Formula; Space group; System; Theory; Remark; Result
SnHfO4; P2/c; Sn vacancy, in the growth that favours it most; ML-r²SCAN with HSE06 band edges; further charges may be stable; defect formation enthalpy with the Fermi energy at midgap 5.88 eV
Sn3Ni6CaSi; P-6m2; -; ML-r2SCAN; -; plasma frequency 3.48 eV
Sr3Ca2Pb5Cl20; I41/amd; -; ML-HSE06; -; electronic contribution to the dielectric constant 3.39
GaMo3C2; P63/mmc; neutral Ga vacancy, Ga-rich; ML-r2SCAN; -; E_f 1.31 eV